ML estimates for real and hypothetical materials

formula & method & remark & total dielectric constant (electronic + ionic) \\
\hline
IGTO glass (Ga:In:Sn = 41:33:26) & ML-DFT-r2SCAN & a learned potential made the glass & 14.1 \\
hafnium barium zirconium oxide glass (Ba/(Hf+Ba+Zr) = 0.35, Zr/(Hf+Ba+Zr) = 0.16) & ML-DFT-r2SCAN & a learned potential made the glass & 16.6 \\
amorphous Si82B13Al5 oxide & ML-DFT-r2SCAN & a learned potential made the glass & 3.79 \\
gallium aluminum calcium oxide glass (Al/(Ga+Al+Ca) = 0.27, Ca/(Ga+Al+Ca) = 0.04) & ML-DFT-r2SCAN & a learned potential made the glass & 10.6 \\
silicon lithium aluminum oxide glass (Li/(Si+Li+Al) = 0.27, Al/(Si+Li+Al) = 0.13) & ML-DFT-r2SCAN & a learned potential made the glass & 5.39 \\
aluminum titanium gallium oxide glass (Al$_{0.84}$Ti$_{0.11}$Ga$_{0.05}$O$_{1.555}$) & ML-DFT-r2SCAN & a learned potential made the glass & 10.1 \\
GeBiON glass (28.3 at.% Ge, 10 at.% Bi, 42 at.% O and 19.7 at.% N) & ML-DFT-r2SCAN & a learned potential made the glass & 13.3 \\
silicon strontium oxide glass (Si$_{0.88}$Sr$_{0.12}$O$_{1.88}$) & ML-DFT-r2SCAN & a learned potential made the glass & 5.09 \\